Estimates for ideal, clean interfaces

| Compound | Theory | Remark | Result |
|---|---|---|---|
| rhombohedral Ni3Se2(10-11) on cubic YPt3(100) | ML-estimated r2SCAN+rVV10 | - | work of separation (WoS) 2.3 J/m2 |
| cubic ScAl3(110) on orthorhombic Cu3Ge(100) | ML-estimated r2SCAN+rVV10 | - | work of separation (WoS) 2.5 J/m2 |
| orthorhombic Y4C5(010) on monoclinic TaSe3(001) | ML-estimated r2SCAN+rVV10 | - | work of separation (WoS) 2 J/m2 |
| orthorhombic YSi(010) on tetragonal Cr5B3(112) | ML-estimated r2SCAN+rVV10 | - | work of separation (WoS) 3.1 J/m2 |
| cubic Ca(111) on orthorhombic Ca2Ge(011) | ML-estimated r2SCAN+rVV10 | this method failed a lab check: work of separation | work of separation (WoS) 1 J/m2 |
| Fm-3m PaN(100) on Pm-3m PrHg(110) | ML-estimated r2SCAN+rVV10 | - | work of separation (WoS) 1.6 J/m2 |
| cubic GaAs(110) on 2H delafossite AgAlO2(10-10) | ML-estimated r2SCAN+rVV10 | - | work of separation (WoS) 0.7 J/m2 |
| orthorhombic YF3(101) on rhombohedral YOF(0001) | ML-estimated r2SCAN+rVV10 | - | work of separation (WoS) 0.8 J/m2 |
| Sc(0001) on LaScO3(010) (orthorhombic perovskite structure) | ML-estimated r2SCAN+rVV10 | this method failed a lab check: a work of adhesion's change between two substrates | interfacial cleavage energy 2.1 J/m2 |
| face-centered cubic Al(111) on α-Li2O(111) | ML-estimated r2SCAN+rVV10 | this method failed a lab check: work of separation | work of separation (WoS) 0.7 J/m2 |
| Fm-3m MgO(100) on Pnnm OsAs2(101) | ML-estimated r2SCAN+rVV10 | - | work of separation (WoS) 0.7 J/m2 |
| orthorhombic PtSi(011) on simple cubic Po(100) | ML-estimated r2SCAN+rVV10 | - | work of separation (WoS) 1.1 J/m2 |
| tetragonal BaTiO3(110) on orthorhombic Ag2SO4(001) | ML-estimated r2SCAN+rVV10 | - | work of separation (WoS) 1 J/m2 |
| Fddd BaAu2P4(001) on F-43m GaP(110) | ML-estimated r2SCAN+rVV10 | - | work of separation (WoS) 1 J/m2 |
| Im-3m W(111) on Fm-3m AgCl(110) | ML-estimated r2SCAN+rVV10 | this method failed a lab check: work of separation | work of separation (WoS) 2.2 J/m2 |
| C2/m CuAl(10-1) on Pnma ZrPtGe(001) | ML-estimated r2SCAN+rVV10 | - | work of separation (WoS) 3.5 J/m2 |
| rhombohedral Y2C(0001) on face-centered cubic Al(111) | ML-estimated r2SCAN+rVV10 | - | work of separation (WoS) 2.4 J/m2 |
| P-31m Ta2N(10-10) on I41/amd YSi2(001) | ML-estimated r2SCAN+rVV10 | - | work of separation (WoS) 3 J/m2 |
| P4/mmm TiAl(110) on P42/n Zr3Ge(100) | ML-estimated r2SCAN+rVV10 | - | work of separation (WoS) 3 J/m2 |
| I41/amd TaBO4(100) on I41/a CaWO4(101) | ML-estimated r2SCAN+rVV10 | - | work of separation (WoS) 0.8 J/m2 |
| orthorhombic NbB(111) on tetragonal Sn(110) | ML-estimated r2SCAN+rVV10 | - | work of separation (WoS) 2.4 J/m2 |
| P42/mnm MoO2(100) on Pm-3m SrTiO3(110) | ML-estimated r2SCAN+rVV10 | this method failed a lab check: work of separation | work of separation (WoS) 1.3 J/m2 |
| Ia-3 La2O3(110) on P21/c LaTaO4(100) | ML-estimated r2SCAN+rVV10 | - | work of separation (WoS) 2.1 J/m2 |
| cubic FeRh(100) on cubic Tl2PtCl6(100) | ML-estimated r2SCAN+rVV10 | this method failed a lab check: work of separation | work of separation (WoS) 2.1 J/m2 |
| tetragonal TaP(001) on cubic Ti2C(100) | ML-estimated r2SCAN+rVV10 | - | work of separation (WoS) 3.8 J/m2 |
| cubic TiRu(100) on orthorhombic Mo2C(101) | ML-estimated r2SCAN+rVV10 | - | work of separation (WoS) 5.5 J/m2 |
| K(110) on Zr-ended SrZrO3(010) (orthorhombic perovskite structure) | ML-estimated r2SCAN+rVV10 | this method failed a lab check: a work of adhesion's change between two substrates | interfacial cleavage energy 0.6 J/m2 |
| D8m W5Si3(100) on cubic Ni3Ge(100) | ML-estimated r2SCAN+rVV10 | - | work of separation (WoS) 4.7 J/m2 |
| Fm-3m PbSe(110) on Pnnm FeSe2(001) | ML-estimated r2SCAN+rVV10 | - | work of separation (WoS) 0.7 J/m2 |
| CuAu-type NbIr(101) on orthorhombic As2SO6(001) | ML-estimated r2SCAN+rVV10 | this method failed a lab check: work of separation | work of separation (WoS) 1.7 J/m2 |
| orthorhombic NaAlF4(010) on orthorhombic CdP2(110) | ML-estimated r2SCAN+rVV10 | - | work of separation (WoS) 0.3 J/m2 |
| TiAl(101) bonded to SiC(110) (zinc blende type) | ML-estimated r2SCAN+rVV10 | this method failed its lab check | interfacial cleavage energy 3.5 J/m2 |